Machine-learning estimates, not calculations

Task: estimate the ML-hybrid DFT (HSE06) result for the Lu_Al-N_O associate in alpha-Al2O3 in R-3c (remark: shallow levels aren't counted).
Answer: transition level above valence band (0/-1) 3.22 eV

Task: estimate the ML-estimated hybrid DFT (HSE06) result for the As_C-P_Si associate in 4H-SiC in P6_3mc (remark: shallow levels aren't counted).
Answer: transition level above valence band (+2/0) 2.55 eV

Q: What does estimated hybrid DFT (HSE06) give for the Al_Sc-Mo_Sc associate in cubic Sc2O3 (remark: shallow levels aren't counted)?
A: The transition level above valence band (+1/0) is 4.3 eV.

Task: estimate the ML-hybrid DFT (HSE06) result for the Mn_Al-H_i associate in w-AlN (remark: shallow levels aren't counted).
Answer: transition level above valence band (0/-2) 4.08 eV

Task: estimate the ML-hybrid DFT (HSE06) result for the S_O-Sc_Zr associate in ordered Hf0.5Zr0.5O2 in Pc (ordered alloy) (remark: shallow levels aren't counted).
Answer: transition level above valence band (+5/+3) 1.26 eV

Q: What does ML-hybrid DFT (HSE06) give for the Al_Hf-Hf_O associate in monoclinic HfO2 (remark: shallow levels aren't counted)?
A: The transition level above valence band (+5/+3) is 2.35 eV.

Task: estimate the ML-hybrid DFT (HSE06) result for Si on O's site next to interstitial O in monoclinic ZrO2 in P21/c (remark: shallow levels aren't counted).
Answer: transition level above valence band (+6/+4) 1.03 eV

Task: estimate the ML-predicted hybrid DFT (HSE06) result for the O_C-Li_i associate in C in Fd-3m (remark: shallow levels aren't counted).
Answer: transition level above valence band (+1/0) 2.13 eV